Learned estimates of DFT results for possibly hypothetical materials:

Compound  Symmetry  Case  Theory  Valence band maximum below the vacuum level [eV]
tetragonal tin hafnium oxide (Sn₂HfO₄)  I4/mmm, No. 139  (001) slab  ML-r²SCAN+rVV10  5.0
trigonal Cd₃SSe₂(101̄3)  P3m1, No. 156  -  ML-DFT (r2SCAN)  6.0